Estimates from a network trained on simulations (not calculations).

[ML-PBEsol] LaCo9Si4 (I4/mcm), (112) surface: surface energy = 2.47 J/m2
[ML-r2SCAN] Sr7In2O10 (P-1), (010) surface: surface energy = 0.75 J/m2
[ML-r2SCAN] monoclinic Zn3Be2S5 (C2), (42-3)-oriented surface: surface energy = 0.57 J/m2
[ML-r2SCAN] Ca3CoO (Pm-3m), (210) surface: surface energy = 0.83 J/m2